Estimates, from a fitted model

For each compound: ML-estimated C11 [GPa]; ML-estimated volume per atom [Å³]; ML-estimated incompressibility [GPa]; ML-estimated formation enthalpy [eV/atom]
Ce2CN3: 197, 14.8, 114, -1.4
YbNO4: 140, 11.9, 76, -1.8
Pr$_{21}$Co$_8$Bi$_7$C$_{12}$ (Fm$\bar{3}$m): 138, 22, 82, -0.57
MoSrLu: 70, 30, 36.8, 0.09
P$_{1.4}$As$_{0.6}$O$_3$: 40.4, 15.2, 17.2, -1.9
Co3Ge: 281, 11.4, 192, -0.13
LaTi$_3$ (R$\bar{3}$m): 102, 22, 69, 0.01
CrGe2: 211, 14.4, 118, -0.04
CuSe$_{0.25}$O$_{0.75}$ (P6$_3$/mmc): 101, 12.9, 73, -0.56
Re0.92Fe0.08 (P63/mmc): 575, 14.4, 369, -0.04
Fe$_{0.48}$Mn$_{0.52}$: 180, 12.0, 133, -0.03
Ho$_5$As$_3$O$_{15}$: 236, 12.9, 139, -3.0
MgNb$_2$ (P6$_3$/mmc): 177, 18.8, 117, 0.05
LaCr$_4$Sb$_{12}$: 131, 24, 74, -0.25
Nb$_{0.12}$Ta$_{2.88}$Si: 338, 16.7, 213, -0.36
Pr2VFeO7: 203, 13.2, 128, -3.0
TmNbS$_4$ (I4$_1$/amd): 120, 22, 74, -1.5
MnMoF$_6$: 32.1, 14.4, 13.6, -2.8
Nb$_{0.75}$Ta$_{0.25}$Si: 366, 15.4, 196, -0.61
Ca3PbCl8: 45.7, 27, 28.4, -2.3
Na2AgBiBr6 (Fm-3m): 34.5, 31, 21.2, -1.1
Ga$_{0.2}$Si$_{0.8}$ (Fd$\bar{3}$m): 143, 19.7, 88, 0.01
HoMn$_2$B$_2$C: 335, 10.9, 160, -0.51
RbI$_{0.2}$Cl$_{0.8}$: 32.7, 39, 15.1, -2.1
Zn$_2$Au: 136, 15.8, 108, -0.21
Ni2.845Cu0.08Mn0.081Mg0.069Al1.9Si3O12: 333, 9.3, 190, -2.7
Tb2MgSe4: 74, 28, 60, -1.9
Al$_{0.25}$B$_{0.75}$: 467, 8.8, 166, -0.08
Re$_{0.19}$Os$_{0.81}$: 713, 14.1, 401, -0.09
Nb$_{0.99}$Ta$_{0.01}$C$_{0.94}$: 672, 11.0, 297, -0.73
Al$_{0.8}$Co$_{6.32}$W$_{0.792}$Mn$_{0.088}$: 269, 11.6, 203, -0.09
Cd$_3$V$_3$Ni$_5$Ir: 215, 13.9, 157, -0.10